Surrogate-model predictions

{"compound": "cubic Co2MnGa(100)/monoclinic Pt3Si(110) interface", "method": "ML-estimated r2SCAN+rVV10", "separation work [J/m²]": 4.4}
{"compound": "cubic ScPt(111)/cubic GaAs(111)A interface", "method": "ML-estimated r2SCAN+rVV10", "remark": "this method failed a lab check: work of separation", "separation work [J/m²]": 2.3}
{"compound": "C(110) (diamond structure)–Ti(0001) interface", "method": "ML-estimated r2SCAN+rVV10", "remark": "this method failed its lab check", "ideal work of separation (W_sep) [J/m²]": 6.4}
{"compound": "hexagonal YGa2(11-20)/orthorhombic Pt3Ge2(001) interface", "method": "ML-estimated r2SCAN+rVV10", "separation work [J/m²]": 2.4}
{"compound": "hexagonal Ru(0001)/hcp Lu(10-10) interface", "method": "ML-estimated r2SCAN+rVV10", "separation work [J/m²]": 4.3}
{"compound": "Cd(0001) on PtCoO2(01−12) (delafossite structure)", "method": "ML-estimated r2SCAN+rVV10", "remark": "this method has passed no lab check, and failed one on pairs that react", "ideal work of separation (W_sep) [J/m²]": 1.4}
{"compound": "fcc Ac(111)/monoclinic Al2O3(100) interface", "method": "ML-estimated r2SCAN+rVV10", "remark": "this method failed a lab check: work of separation", "separation work [J/m²]": 0.6}
{"compound": "hexagonal Sc5Ge3(0001)/bcc Ta(111) interface", "method": "ML-estimated r2SCAN+rVV10", "separation work [J/m²]": 3.8}
{"compound": "fcc Ag(111)/α-V2C(110) interface", "method": "ML-estimated r2SCAN+rVV10", "separation work [J/m²]": 2.9}
{"compound": "tetragonal Mo5Si3(100)/tetragonal HfSiS(001) interface", "method": "ML-estimated r2SCAN+rVV10", "separation work [J/m²]": 2}
{"compound": "cubic NaCl(100)/trigonal CaMg2Sb2(0001) interface", "method": "ML-estimated r2SCAN+rVV10", "separation work [J/m²]": 0.5}
{"compound": "bcc V(110)/tetragonal SrHCl(001) interface", "method": "ML-estimated r2SCAN+rVV10", "remark": "this method failed a lab check: work of separation", "separation work [J/m²]": 0.7}
{"compound": "tetragonal TaO2(110)/hexagonal MgB2(10-11) interface", "method": "ML-estimated r2SCAN+rVV10", "separation work [J/m²]": 1.7}
{"compound": "fcc Pd(100)/D022 NbGa3(101) interface", "method": "ML-estimated r2SCAN+rVV10", "separation work [J/m²]": 3.9}
{"compound": "L21 Co2FeAl(110)/hexagonal NbN(10-10) interface", "method": "ML-estimated r2SCAN+rVV10", "separation work [J/m²]": 2.8}
{"compound": "orthorhombic Au2O3(010)/hexagonal Na3Sb(10-10) interface", "method": "ML-estimated r2SCAN+rVV10", "separation work [J/m²]": 2.2}
{"compound": "hexagonal NbAu2(11-20)/tetragonal Sn(110) interface", "method": "ML-estimated r2SCAN+rVV10", "separation work [J/m²]": 2.3}
{"compound": "cubic SrHg(100)/orthorhombic CoB(210) interface", "method": "ML-estimated r2SCAN+rVV10", "separation work [J/m²]": 2.7}
{"compound": "cubic AlP(110)/rhombohedral Ba2NF(10-14) interface", "method": "ML-estimated r2SCAN+rVV10", "separation work [J/m²]": 1.1}
{"compound": "tetragonal CaMoO4(001)/tetragonal ZnGeP2(100) interface", "method": "ML-estimated r2SCAN+rVV10", "separation work [J/m²]": 0.6}
{"compound": "rhombohedral RbHoS2(0001)/tetragonal K2PdCl4(100) interface", "method": "ML-estimated r2SCAN+rVV10", "separation work [J/m²]": 0.8}
{"compound": "tetragonal W2B(101)/cubic AuZn(111) interface", "method": "ML-estimated r2SCAN+rVV10", "separation work [J/m²]": 3.4}
{"compound": "tetragonal MoSi2(101)/orthorhombic RbO(011) interface", "method": "ML-estimated r2SCAN+rVV10", "remark": "this method failed a lab check: work of separation", "separation work [J/m²]": 0.6}
{"compound": "Ta2C(01−12) (anti-CdI2 type)–Ni(001) interface", "method": "ML-estimated r2SCAN+rVV10", "remark": "this method has passed no lab check, and failed one on pairs that react", "ideal work of separation (W_sep) [J/m²]": 4.4}